Surrogate-model predictions

At the estimated r2SCAN+rVV10 level, 4H SiC(11-20) on Pnma GdScO3(110) shows a separation work of 2.63 J m⁻².

At the estimated r2SCAN+rVV10 level, the NdTe(100)/Zr₉S₂(001) interface shows a separation work of 1.78 J m⁻².

At the estimated r2SCAN+rVV10 level, the SrN₂O₆(111)/SrF₂(111) interface shows a separation work of 0.35 J m⁻².

According to estimated r2SCAN+rVV10, the LuIr₂(111)/Ra(110) interface has a separation work of 2.42 J m⁻².